Rough figures, taken from calculations and perturbed at random

When interstitial Mg atoms [+2] in monoclinic HfO2 is calculated with approximate r2SCAN, the hopping barrier for long-range diffusion (within the (-1 0 2) plane) is 2.53 eV.